Values estimated by a neural network for materials that may not exist (not calculations):

## AlAgZr₃ [P2₁/m]
ML-r2SCAN results
interband ε2 (0.75 eV): 55

## Co₁₁Sc₁₂O₄₈Ge [C2]
ML-r²SCANh results
volume: 10.21 Å³/atom

## Pt₃Ir₁₂AgGa₆Y₉ [R3̄m]
ML-r2SCAN results
resistivity times mean free path along worst axis: 35.0 ×10⁻¹⁶ Ω m²

## La₃BTiS₇ [P6₃]
ML-r²SCAN and HSE06 results
size of hydrostatic d: 5.38 pC/N

## In₅CoZr [P4/mmm]
ML-r2SCAN results
elastic constant (C13): 63 GPa

## HfBa₂Se₂Te₂ [I4/mmm]
ML-HSE06 results
birefringence: 0.076

## Y4Mg4Al4Cr2AgRu [I4/mmm]
ML-r2SCAN results
Poisson ratio: 0.239

## Fe₂Al₄Eu₂BaBr₂₄ [P2₁]
ML-r²SCAN+rVV10 results
widest phonon gap: 118 cm-1